# Output of a DFT surrogate for known or invented materials

Compound  Symmetry  Functional  Result
ThCuNaS3  Cmcm  ML-r²SCAN  Poisson ratio 0.322
O5CuAg3  P6_3/mcm  ML-r²SCAN  rms Fermi velocity 2.33 ×10⁵ m/s